Li₃SrHg₁₆(BO₃) [No. 187] by ML-DFT (r2SCAN) → formation energy from the elements -0.52 eV atom⁻¹
film of niobium-tin (100) on cubic hafnium oxide (110) by ML-r2SCAN+rVV10 with HSE06 band edges (remark: this method failed a lab check) → electron injection barrier 1.33 eV
neodymium scandate (100)/copper vanadium selenide (110) by ML-r2SCAN+rVV10 with HSE06 band edges (remark: 4f levels left out) → VBO (NdScO₃ − Cu₃VSe₄) -2.00 eV
zirconium dichloride (0001)/barium zirconate (100) junction by ML-r2SCAN+rVV10 (remark: this method failed a lab check) → work of separation per unit area 0.39 J/m2
LiAuTe [No. 63] by ML-DFT (r2SCAN) → εs 14.4
Sr₁₃Pt₂ [No. 2] by ML-DFT (r2SCAN) → predicted band gap 0.00 eV
silver ditungstate (Ag₂W₂O₇) [No. 2], absolute temperature 300 K by ML-DFT (r2SCAN) → kL (no isotope scattering) 1.18 W m-1 K-1
Sc₂OS₂ [No. 14] by ML-DFT (r2SCAN) → εs 20.0
PdZn [No. 221] by ML-DFT (r2SCAN) → intrinsic resistivity at 300 K 4.35 μΩ·cm
KNdTeSe [No. 160], substitutional Br on the Se site by ML-hybrid DFT (HSE06) (remark: further charges may be stable; 4f levels left out) → (0/+) defect level above the top of the valence band 1.98 eV
LiCl·H₂S [No. 63], H vacancy migration, ion charge: 1, path: the easiest by ML-HSE06 on a learned potential's paths → diffusion energy barrier 0.21 eV
YbZr₉Nb₅B₂O₉ [No. 146] by ML-DFT (r2SCAN) → compression modulus 192 GPa
S₁₄As₈Te₇₈ glass by ML-r2SCAN+D3 (remark: a learned potential made the glass) → formation energy per atom (ΔEf) 0.10 eV atom⁻¹
IrSn on 6H-SiC(000-1) by ML-DFT (r2SCAN) → interface energy 1.13 J/m2
65WO₃-35ZrO₂ glass (mol%) by ML-DFT (r2SCAN) (remark: a learned potential made the glass) → static dielectric constant 12.5
Ti₃Mn₄Al [No. 54] by ML-hybrid DFT (HSE06) → predicted band gap 0.00 eV
MnAu₅Sb [No. 123] by ML-DFT (r2SCAN) → Drude plasma frequency 5.75 eV
Ni5In5O12 [P-1] by ML-DFT (r2SCAN) → rigidity modulus 70 GPa
I4/mcm SrS2(112) on I4mm Pb2ZrTiO6(110) [perovskite (100)] by ML-r2SCAN+rVV10 with HSE06 band edges → VBO (SrS₂ − Pb₂ZrTiO₆) 2.12 eV
AgMnVS₄(011) surface [No. 74] by ML-RPBE → Ead of N using RPBE 1.22 eV
TaPd₃/InAlP₂ (001) interface by ML-DFT (r2SCAN) → interface energy 0.49 J/m2
calcium zirconium sulfide (CaZrS₃) [No. 62], substitutional P on the Ca site by ML-r2SCAN with HSE06 band edges (remark: further charges may be stable) → (0/+) defect level above the top of the valence band 1.89 eV
zinc indate (ZnIn₂O₄) [No. 227], interstitial H by ML-r2SCAN with HSE06 band edges (remark: further charges may be stable) → (0/+) defect level above the top of the valence band 2.92 eV
Be₄Si₅BPN₁₂ [No. 2], temperature: 300 by ML-DFT (r2SCAN) → average lattice thermal conductivity κL at 300 K without isotope scattering (Boltzmann transport equation, r2SCAN) 109 W m-1 K-1
Ca₂Ag₂Sn [No. 148] by ML-DFT (r2SCAN) → Drude plasma frequency 1.95 eV
SrZn₂As₂ (0001)/cuprous oxide (110) by ML-r2SCAN+rVV10 with HSE06 band edges → VBO (SrZn₂As₂ − Cu₂O) 0.63 eV
antimony (Sb) [No. 166], Ru as a dilute alloying solute by ML-r2SCAN+rVV10 → dissolution energy from the elemental solute 1.32 eV
ZrVB₂(001) surface [No. 38] by ML-BEEF-vdW, on RPBE's structures → O adsorption energy (BEEF-vdW) -2.56 eV
51.3SiO₂-44MgO-3.1Ta₂O₅-1.6La₂O₃ glass (mol%) by ML-DFT (r2SCAN) (remark: a learned potential made the glass) → formation energy per atom (ΔEf) -2.96 eV atom⁻¹
AuOs/amorphous alumina, with 4.5 interfacial O atoms per nm² by ML-DFT (r2SCAN) (remark: a learned potential made the glass; this method failed a lab check) → effective metal work function 5.77 eV
ScYF6 [I-4m2] by ML-DFT (r2SCAN) → formation energy from the elements -3.92 eV atom⁻¹
La3RhTe3 [I4132] by ML-DFT (r2SCAN) → average lattice thermal conductivity κL at 300 K without isotope scattering (Boltzmann transport equation, r2SCAN) 1.60 W m-1 K-1